Within ML-r²SCAN, Ti as a dilute alloying solute in W [Im-3m, no. 229] is found to have a solution energy relative to the elemental solute of -0.7 eV.
RbK2YCl6 [P-4m2, no. 115] was studied in ML-r2SCAN+rVV10, where its m_e* equals 2.2 mₑ.